Machine-learning estimates, not calculations

{"formula": "baddeleyite-type hafnium oxide", "case": "complex of interstitial H and Sn substituting for Hf", "xc": "surrogate HSE06", "binding energy (positive if they attract) (Sn_Hf(-2) + H_i(-1) → Sn_Hf–H_i(-3)) [eV]": -0.14}